Estimates for ideal, clean interfaces

PbSe(111)/CaZn2As2(10-11) junction by ML-predicted r2SCAN+rVV10 => work of separation 0.43 J/m²
TaRu(110)/Sr2Ru3O10(10-1) junction by ML-predicted r2SCAN+rVV10 => work of separation 5.15 J/m²
NiGe(001)/TbMg(110) junction by ML-predicted r2SCAN+rVV10 => work of separation 2.51 J/m²
NdS(100)/orthorhombic CsPbBr3(010) junction by ML-predicted r2SCAN+rVV10 (remark: this method failed a lab check: work of separation) => work of separation 0.82 J/m²
Ta(110) on YPO4(100) (zircon type) by ML-predicted r2SCAN+rVV10 (remark: this method failed a lab check: a work of adhesion's change between two substrates) => work of separation 1.22 J/m²
R-3m PtCoO2(0001) on I-42d ZnSnSb2(110) by ML-predicted r2SCAN+rVV10 (remark: this method failed a lab check: work of separation) => work of separation 3.65 J/m²
FeRh(110)/Cs(111) junction by ML-predicted r2SCAN+rVV10 => work of separation 0.82 J/m²
ScTe(10-13)/CoGa(111) junction by ML-predicted r2SCAN+rVV10 => work of separation 3.27 J/m²
Pd5B2(100)/LuIr2(110) junction by ML-predicted r2SCAN+rVV10 => work of separation 3.94 J/m²
P-6m2 TaN(10-11) on P63/mmc Li3As(0001) by ML-predicted r2SCAN+rVV10 (remark: this method failed a lab check: work of separation) => work of separation 1.97 J/m²
CoSi2(110)/NaHF2(11-20) junction by ML-predicted r2SCAN+rVV10 (remark: this method failed a lab check: work of separation) => work of separation 0.68 J/m²
Ti5Te4(110)/Xe(110) junction by ML-predicted r2SCAN+rVV10 (remark: this method failed a lab check: work of separation) => work of separation 0.16 J/m²
TiS2(0001)/Ag2SeO4(001) junction by ML-predicted r2SCAN+rVV10 => work of separation 0.43 J/m²
TiB2(10-11)/HoHg(110) junction by ML-predicted r2SCAN+rVV10 => work of separation 2.61 J/m²
Fm-3m TbTe(100) on P6/mmm TaB2(10-12) by ML-predicted r2SCAN+rVV10 => work of separation 1.96 J/m²
Gd2BiO2(103)/MgBe2N2(0001) junction by ML-predicted r2SCAN+rVV10 (remark: this method failed a lab check: work of separation) => work of separation 0.78 J/m²
Mg4Ta2O9(0001)/MoSe2(0001) junction by ML-predicted r2SCAN+rVV10 => work of separation 0.47 J/m²
tetragonal MoO2(100)/TaAs(103) junction by ML-predicted r2SCAN+rVV10 => work of separation 0.81 J/m²
Fe3Al(100)/Fe4N(110) junction by ML-predicted r2SCAN+rVV10 => work of separation 4.54 J/m²
CaCl2(110)/MgSe2(110) junction by ML-predicted r2SCAN+rVV10 => work of separation 0.66 J/m²
ThN(111)/CuAl2(110) junction by ML-predicted r2SCAN+rVV10 => work of separation 2.92 J/m²
P-4m2 AlGaAs2(001) [zincblende (100)] on P42/nmc HfO2(001) by ML-predicted r2SCAN+rVV10 => work of separation 0.49 J/m²
Sb(0001)/YNi2(111) junction by ML-predicted r2SCAN+rVV10 => work of separation 1.91 J/m²
I4/mcm W5Si3(101) on P4/mbm Hf3Ge2(110) by ML-predicted r2SCAN+rVV10 => work of separation 4.41 J/m²